Formula & Symmetry & Method & Remark & Result \\
\hline
Mn12H10F2 & C2/c & ML-r2SCAN+rVV10 & - & transverse sound speed 2.85 km/s \\
amorphous Al47La34Hf19 oxide & - & ML-r2SCAN with HSE06's shift & a learned potential made the glass; this method failed a lab check & refractive index at 633 nm 1.899 \\
Y3GaTe & Pnma & ML-r2SCAN+rVV10 & - & resistivity times mean free path along worst axis 98 ×10⁻¹⁶ Ω m² \\
CsLiGeAs2 & C2/m & ML-r2SCAN+rVV10 shifted to the HSE06 gap & - & predicted onset above band gap 0.294 eV \\
tetragonal Nb5Ge3(110) with a tetragonal Ti5Si4(100) overlayer & - & ML-r2SCAN+rVV10 & - & contact potential -0.04 eV \\
Ra2TiRuO6 & Fm-3m & ML-r2SCAN & - & states at Fermi level with spin-orbit coupling 0.208 per eV per atom \\
SrCr4Ni4Ge2O19 & I-4 & ML-r2SCAN+U & - & elastic constant (C13) 89 GPa \\
Ti4NiC2 & Pmm2 & ML-r2SCAN & - & permittivity at 633 nm (ε1) 2.8 \\
Sr2Al7Si5N15 & Fmm2 & ML-r2SCAN & - & hole mass (along c) 2.27 m_e \\
Ca2OTe & P4/nmm & ML-r2SCAN+rVV10 & - & electron mass (in the ab plane) 0.35 m_e \\
MgScIn4CoCuS & Pmmm & ML-r2SCAN & - & reflectance (450 nm) 54.5 % \\
C6H6Cl2O & P21/c & ML-r2SCAN+rVV10 shifted to the HSE06 gap & - & birefringence at long wavelengths 0.194 \\
Ca2CrVO6 & Fm-3m & ML-r2SCAN+U & - & predicted least direct gap 0.90 eV \\
CeCdTl & P6_3/mmc & ML-HSE06 & - & predicted band gap with spin-orbit coupling 0.04 eV \\
Ca6La6Al4CuPt3 & F-43m & ML-r2SCAN & - & lead of parallel spins over the best other order 2 meV per magnetic atom \\
ScNb3(PO4)6 & Pmna & ML-r2SCAN shifted to the HSE06 gap & - & Abbe number 28.6 \\